ML-r2SCAN with HSE06 band edges gives Ge(110) covered by VIr (remark: this method failed a lab check) an n-type barrier height of 0.57 eV.
ML-r2SCAN with HSE06 band edges gives c-BN(110) covered by TaIr (remark: this method failed a lab check) an n-type barrier height of 3.09 eV.
ML-r2SCAN with HSE06 band edges predicts that diamond(100) covered by CuAl (remark: this method failed a lab check) has an n-type barrier height of 4.65 eV.
ML-r2SCAN with HSE06 band edges gives CdTe(001) covered by La2Ni3 (remark: this method failed a lab check) an n-type barrier height of -0.15 eV.
ML-r2SCAN with HSE06 band edges gives GaN(0001) covered by Na (remark: this method failed a lab check) an n-type barrier height of 0.36 eV.
ML-r2SCAN with HSE06 band edges gives CdSe(000-1) covered by Cu2As (remark: this method failed a lab check) an n-type barrier height of 0.21 eV.
ML-r2SCAN with HSE06 band edges gives YNi3 on ZnS(001) (remark: this method failed a lab check) an n-type barrier height of 0.79 eV.
ML-r2SCAN with HSE06 band edges gives c-BN(110) covered by ZrAl3 (remark: this method failed a lab check) an n-type barrier height of 2.66 eV.
ML-r2SCAN with HSE06 band edges predicts that InAs(100) covered by NbN (remark: this method failed a lab check) has an n-type barrier height of -0.35 eV.
ML-r2SCAN with HSE06 band edges predicts that diamond(110) covered by Ni (remark: this method failed a lab check) has an n-type barrier height of 4.27 eV.
ML-r2SCAN with HSE06 band edges predicts that β-Ga2O3(100) covered by LaS (remark: this method failed a lab check) has an n-type barrier height of 0.10 eV.
ML-r2SCAN with HSE06 band edges gives Ge(110) covered by CoSn2 (remark: this method failed a lab check) an n-type barrier height of 0.64 eV.